1. AgScSnS₃ in Pnma, #62: ML-r²SCAN hole mass 0.9 m_e
2. AlV(BO₃)₂ in R-3, #148, diffusion of interstitial O, ion charge: -2, path: the easiest: ML-HSE06 on a learned potential's paths migration barrier 0.6 eV
3. TiO₂(110) (P4₂/mnm) deposited on hexagonal Si₃N₄(11-20): ML-r2SCAN+rVV10 with HSE06 band edges valence offset (film less substrate) -0.8 eV
4. amorphous 58.7Al₂O₃·25.4CaO·15.9SiO₂: ML-r2SCAN+rVV10 (remark: a learned potential made the glass) formation energy -3.2 eV/atom